Machine-learning estimates, not calculations

zinc blende GaAs (space group F4̄3m), Ge_{Ga}–Si_{As} pair | estimated HSE06 | binding energy of the complex for neutral defects (energy released on pairing): 1.93 eV
theta-Al₂O₃, As_{Al}–Mo_{Al} pair | ML-predicted HSE06 | binding energy of the complex for neutral defects (energy released on pairing): 0.26 eV
m-HfO₂, As_{O}–Nᵢ pair | ML-estimated HSE06 | binding energy of the complex for As_{O}••••• + Nᵢ•• ⇌ (As_{O}–Nᵢ)••••••• (energy released on pairing): -0.94 eV
beta-SiC, Fᵢ–Niᵢ pair | estimated HSE06 | binding energy of the complex for Fᵢ• + Niᵢ× ⇌ (Fᵢ–Niᵢ)• (energy released on pairing): 1.09 eV
beta-Ga₂O₃, Mo_{Ga}–Vac_{Ga} pair | estimated HSE06 | binding energy of the complex for Mo_{Ga}• + Vac_{Ga}′′ ⇌ (Mo_{Ga}–Vac_{Ga})′ (energy released on pairing): 2.31 eV
ordered Hf₀.₅Zr₀.₅O₂ (space group Pc), As_{Hf}–Cuᵢ pair, alloy with ordered site occupancy | ML-predicted HSE06 | binding energy of the complex for As_{Hf}′′′ + Cuᵢ• ⇌ (As_{Hf}–Cuᵢ)′′ (energy released on pairing): 1.51 eV
α-quartz SiO₂, Br_{O}–Kᵢ pair | ML-predicted HSE06 | binding energy of the complex for Br_{O}• + Kᵢ• ⇌ (Br_{O}–Kᵢ)•• (energy released on pairing): -0.89 eV
cubic Sc₂O₃, Fe_{Sc}–Vac_{Sc} pair | surrogate HSE06 | binding energy of the complex for EF at the CBM (energy released on pairing): -0.96 eV
diamond-cubic Ge, defect pair of a substitutional Sn impurity and vanadium in an interstitial position | ML-HSE06 | binding energy of the complex for Sn_{Ge}× + vanadiumᵢ• ⇌ (Sn_{Ge}–vanadiumᵢ)• (energy released on pairing): 0.12 eV
wurtzite GaN, Hf_{Ga}–Te_{N} pair | estimated HSE06 | binding energy of the complex for Hf_{Ga}• + Te_{N}• ⇌ (Hf_{Ga}–Te_{N})•• (energy released on pairing): -0.57 eV
rutile TiO2 (space group P42/mnm), C on O's site next to interstitial N | ML-HSE06 | binding energy of the complex for neutral defects (energy released on pairing): 2.07 eV
hexagonal BN, Fᵢ–Kᵢ pair | estimated HSE06 | binding energy of the complex for Fᵢ′ + Kᵢ• ⇌ (Fᵢ–Kᵢ)× (energy released on pairing): 1.82 eV
hexagonal La₂O₃ (space group P3̄m1), Zr_{La}–Niᵢ pair | ML-HSE06 | binding energy of the complex for neutral defects (energy released on pairing): 0.58 eV
2H-WSe₂, B_{W}–N_{Se} pair | ML-HSE06 | binding energy of the complex for neutral defects (energy released on pairing): -0.07 eV
wurtzite AlN (space group P6₃mc), Fe_{Al}–In_{Al} pair | ML-estimated HSE06 | binding energy of the complex for Fe_{Al}× + In_{Al}× ⇌ (Fe_{Al}–In_{Al})× (energy released on pairing): 0.01 eV
ZrSiO4 (space group I41/amd), K on Si's site next to interstitial Ni | ML-predicted HSE06 | binding energy of the complex for K_{Si}′ + Niᵢ•• ⇌ (K_{Si}–Niᵢ)• (energy released on pairing): 2.31 eV
C (space group Fd3̄m), F_{C}–Cuᵢ pair | ML-HSE06 | binding energy of the complex for F_{C}• + Cuᵢ• ⇌ (F_{C}–Cuᵢ)•• (energy released on pairing): 0.95 eV
rhombohedral LaAlO₃ (space group R3̄c), Re_{Al}–Zr_{Al} pair | surrogate HSE06 | binding energy of the complex for Re_{Al}× + Zr_{Al}• ⇌ (Re_{Al}–Zr_{Al})• (energy released on pairing): 0.23 eV
zinc blende InP, Na_{In}–Zn_{In} pair | ML-estimated HSE06 | binding energy of the complex for Na_{In}× + Zn_{In}′ ⇌ (Na_{In}–Zn_{In})′ (energy released on pairing): 0.32 eV
bixbyite In₂O₃, Ca_{In}–Hᵢ pair | ML-HSE06 | binding energy of the complex for neutral defects (energy released on pairing): 2.73 eV
2H-MoS₂, Ta_{Mo}–W_{Mo} pair | ML-HSE06 | binding energy of the complex for EF at the VBM (energy released on pairing): -0.13 eV
beta-Si₃N₄, Nb_{Si}–Sc_{Si} pair | ML-HSE06 | binding energy of the complex for neutral defects (energy released on pairing): 3.46 eV
baddeleyite (ZrO₂), Li_{Zr}–Oᵢ pair | estimated HSE06 | binding energy of the complex for Li_{Zr}× + Oᵢ• ⇌ (Li_{Zr}–Oᵢ)• (energy released on pairing): 1.92 eV
diamond cubic Si (space group Fd3̄m), N_{Si}–Crᵢ pair | ML-HSE06 | binding energy of the complex for N_{Si}′ + Crᵢ• ⇌ (N_{Si}–Crᵢ)× (energy released on pairing): 1.89 eV